Throughout this document, values are a machine-learned model's estimates of what the named functional would produce, not calculations or measurements. Some random noise has been added.

Turning to Sb occupying one Si site with Co occupying one Zr site as its nearest neighbour in zircon, ZrSiO4 (remark: all defects neutral), the ML-estimated HSE06 defect-defect binding energy amounts to 5.0 eV.
The table lists the ML-estimated HSE06 binding energy (neutral pair relative to its separate neutral parts, positive if bound) for a complex of the Ta-on-Zr substitution and substitutional Co on the Zr site at nearest-neighbour separation in ZrO2 as 4.03 eV.
In this work, the pair binding strength (energy by which the neutral pair lies below its separate neutral constituents) for the 1NN complex of Bi substituting for In with a single Te atom replacing P in InP (F-43m) at the ML-estimated HSE06 level is 0.4 eV.
For Na occupying one Cd site adjacent to substitutional Br on the Te site in CdTe (F-43m), ML-estimated HSE06 gives the association energy (energy released on pairing, with all species neutral) as 2.4 eV.
For reference, the ML-estimated HSE06 association energy (energy released on pairing, with all species neutral) for the 1NN complex of an interstitial Pt atom with a vacant Ge site in quartz-type GeO2 is about 8.7 eV.
Evaluating the pairing energy (isolated neutral defects minus neutral pair, positive if bound) for a complex of the Ta-on-Al substitution and an interstitial Fe atom at nearest-neighbour separation in α-Al2O3 with ML-estimated HSE06 gives about 0.6 eV.
With ML-estimated HSE06, the binding energy (energy released when two neutral defects form a neutral pair) for a defect pair in HfO2 (Pca21) with a single Ni interstitial next to interstitial Mn is 1.0 eV.
This section concerns zinc-blende ZnS containing Co substituting for Zn and the C interstitial as nearest neighbours, whose pair binding strength (energy by which the neutral pair lies below its separate neutral constituents) in ML-estimated HSE06 is 4.27 eV.
Result for one Zr atom in an interstitial position with a single Bi atom replacing C as its nearest neighbour in 3C-SiC, ML-estimated HSE06 level, binding energy (drop in energy from two distant neutral defects to one neutral pair): about 0.2 eV.
What does ML-estimated HSE06 give for the binding energy (neutral pair relative to its separate neutral parts, positive if bound) of the nearest-neighbour pair of As substituting for O and Ta substituting for Ge in GeO2 (P42/mnm)? about 0.8 eV.
Here the binding energy (drop in energy from two distant neutral defects to one neutral pair) for a pair of adjacent defects in monoclinic ZrO2 comprising Sb substituting for Zr and substitutional S on the O site is given by ML-estimated HSE06 as 0.85 eV.
[ML-estimated HSE06] The binding energy (energy released when two neutral defects form a neutral pair) for the nearest-neighbour pair of Mg at a site normally held by Ti and Bi at a site normally held by O in tetragonal SrTiO3 is 1.70 eV.
